Surrogate-model predictions

| crystal | theory | remark | result |
|---|---|---|---|
| Fm-3m ZrN(100) on Pm-3m LaMg(110) | ML-r2SCAN+rVV10 | - | work per unit area to separate the interface into two free surfaces 1.9 J/m^2 |
| Mn$_{2}$Au (001) grown on CaO (100) | ML-r2SCAN+rVV10 | this method failed a lab check: work of separation | work per unit area to separate the interface into two free surfaces 2 J/m^2 |
| NbIr (101) grown on Nb$_{2}$B$_{3}$ (010) | ML-r2SCAN+rVV10 | - | work per unit area to separate the interface into two free surfaces 4.3 J/m^2 |
| P63/mmc Ru(0001) on I4/mcm Hf2Ge(211) | ML-r2SCAN+rVV10 | - | work per unit area to separate the interface into two free surfaces 4.5 J/m^2 |
| GdSb (100) grown on Ba$_{2}$ZrS$_{4}$ (001) | ML-r2SCAN+rVV10 | this method failed a lab check: work of separation | work per unit area to separate the interface into two free surfaces 0.9 J/m^2 |
| Au (111) grown on LaBO$_{3}$ (011) | ML-r2SCAN+rVV10 | this method failed a lab check: work of separation | work per unit area to separate the interface into two free surfaces 0.6 J/m^2 |
| NiMnSb (100) grown on Mo$_{3}$Si (110) | ML-r2SCAN+rVV10 | - | work per unit area to separate the interface into two free surfaces 4.2 J/m^2 |
| monoclinic Al$_{2}$O$_{3}$ (100) grown on CoAl$_{2}$O$_{4}$ (100) | ML-r2SCAN+rVV10 | - | work per unit area to separate the interface into two free surfaces 1.3 J/m^2 |
| ZrH$_{2}$ (101) grown on SrGd$_{2}$O$_{4}$ (001) | ML-r2SCAN+rVV10 | this method failed a lab check: work of separation | work per unit area to separate the interface into two free surfaces 1.2 J/m^2 |
| Ru$_{7}$B$_{3}$ (11$\bar{2}$0) grown on Pd$_{2}$B (010) | ML-r2SCAN+rVV10 | - | work per unit area to separate the interface into two free surfaces 4.2 J/m^2 |
| P-6m2 WN(10-10) on P4/mbm YB4(110) | ML-r2SCAN+rVV10 | - | work per unit area to separate the interface into two free surfaces 2.6 J/m^2 |
| trigonal SiO$_{2}$ (10$\bar{1}$0) grown on BiGaO$_{3}$ (100) | ML-r2SCAN+rVV10 | - | work per unit area to separate the interface into two free surfaces 3 J/m^2 |
| ZnGeO$_{3}$ (0001) grown on AgCoO$_{2}$ (0001) | ML-r2SCAN+rVV10 | - | work per unit area to separate the interface into two free surfaces 1.3 J/m^2 |
| Pt$_{2}$Si$_{3}$ (10$\bar{1}$0) grown on SrBi$_{2}$Ta$_{2}$O$_{9}$ (100) | ML-r2SCAN+rVV10 | this method failed a lab check: work of separation | work per unit area to separate the interface into two free surfaces 1.6 J/m^2 |
| VRh$_{3}$ (111) grown on ZrRh$_{3}$ (111) | ML-r2SCAN+rVV10 | - | work per unit area to separate the interface into two free surfaces 5.4 J/m^2 |
| Ir (111) coating on Sr-terminated SrVO$_{3}$ (001) (cubic perovskite type) | ML-r2SCAN+rVV10 | this method has passed no lab check, and failed one on pairs that react | reversible work per unit area to separate the interface into two free surfaces 1.5 J/m^2 |
| ZrGe (010) grown on TbN (100) | ML-r2SCAN+rVV10 | this method failed a lab check: work of separation | work per unit area to separate the interface into two free surfaces 1.9 J/m^2 |
| cubic La (100) grown on GaP (110) | ML-r2SCAN+rVV10 | this method failed a lab check: work of separation | work per unit area to separate the interface into two free surfaces 2.3 J/m^2 |
| I4/mmm ZrAl3(101) on R-3m CuGaO2(01-12) | ML-r2SCAN+rVV10 | this method failed a lab check: work of separation | work per unit area to separate the interface into two free surfaces 1.5 J/m^2 |
| TaGe$_{2}$ (10$\bar{1}$1) grown on AlF$_{3}$ (0001) | ML-r2SCAN+rVV10 | this method failed a lab check: work of separation | work per unit area to separate the interface into two free surfaces 0.5 J/m^2 |
| Fm-3m Th(100) on P63mc InN(10-10) | ML-r2SCAN+rVV10 | this method failed a lab check: work of separation | work per unit area to separate the interface into two free surfaces 2.9 J/m^2 |
| Rh (111) grown on NdPt$_{2}$ (100) | ML-r2SCAN+rVV10 | - | work per unit area to separate the interface into two free surfaces 3.7 J/m^2 |
| Pm-3m NdB6(111) on Fm-3m SrS(100) | ML-r2SCAN+rVV10 | this method failed a lab check: work of separation | work per unit area to separate the interface into two free surfaces 0.6 J/m^2 |
| P4/nmm ZrS(001) on P2/c InNbO4(110) | ML-r2SCAN+rVV10 | this method failed a lab check: work of separation | work per unit area to separate the interface into two free surfaces 1.2 J/m^2 |